Machine-learning estimates, not calculations

At the ML-predicted r²SCAN+rVV10 level, Cmcm Pd3Te2(010) on F-43m TiNiSn(110) (remark: this method failed a lab check: work of separation) shows a work of separation W_sep of 2.5 J m⁻².
At the ML-predicted r²SCAN+rVV10 level, CsCl-type ErMg(100) on hexagonal Ta2GaC(0001) shows a work of separation W_sep of 3.4 J m⁻².
According to ML-predicted r²SCAN+rVV10, cubic TiRu(100) on monoclinic Cu2SnS3(010) (remark: this method failed a lab check: work of separation) has a work of separation W_sep of 3.3 J m⁻².
According to ML-predicted r²SCAN+rVV10, trigonal CaCd2P2(0001) on trigonal Ho2O2Se(0001) has a work of separation W_sep of 0.6 J m⁻².
According to ML-predicted r²SCAN+rVV10, bct In(101) on orthorhombic CuSe2(101) has a work of separation W_sep of 0.9 J m⁻².
According to ML-predicted r²SCAN+rVV10, tetragonal TiAl3(101) on cubic LiBr(100) (remark: this method failed a lab check: work of separation) has a work of separation W_sep of 0.3 J m⁻².
According to ML-predicted r²SCAN+rVV10, B1 TbTe(100) on cubic KCl(110) (remark: this method failed a lab check: work of separation) has a work of separation W_sep of 0.4 J m⁻².
At the ML-predicted r²SCAN+rVV10 level, hexagonal Ti2GaC(0001) on GdFeO3-type SrRuO3(100) shows a work of separation W_sep of 4 J m⁻².
According to ML-predicted r²SCAN+rVV10, Pnma LaScO3(001) on F-43m GaN(110) has a work of separation W_sep of 2.4 J m⁻².
At the ML-predicted r²SCAN+rVV10 level, cubic MgPd(110) on hexagonal MgB2(10-11) shows a work of separation W_sep of 2.4 J m⁻².
According to ML-predicted r²SCAN+rVV10, the interface between AgMg(110) and Mo2N(100) (anti-anatase type) (remark: this method has passed no lab check, and failed one on pairs that react) has a work of separation W_sep of 2.2 J m⁻².
At the ML-predicted r²SCAN+rVV10 level, cubic TaN(100) on thortveitite-type In2Si2O7(010) (remark: this method failed a lab check: work of separation) shows a work of separation W_sep of 2.6 J m⁻².
At the ML-predicted r²SCAN+rVV10 level, β-Co(110) on cubic MgPd(110) shows a work of separation W_sep of 2.9 J m⁻².
At the ML-predicted r²SCAN+rVV10 level, body-centered cubic Nb(111) on monoclinic MoO2(10-1) shows a work of separation W_sep of 3.4 J m⁻².
At the ML-predicted r²SCAN+rVV10 level, Fm-3m Co2MnGa(111) on Pm-3n Mo3Ga(100) shows a work of separation W_sep of 5.1 J m⁻².
At the ML-predicted r²SCAN+rVV10 level, tetragonal PdHg(111) on hexagonal MgB2(10-11) shows a work of separation W_sep of 2.3 J m⁻².